According to ML-r²SCAN, crystalline TaTc on amorphous ZrO2 (remark: a learned potential made the glass) has an unrelaxed work of separation of 3.3 J m-2.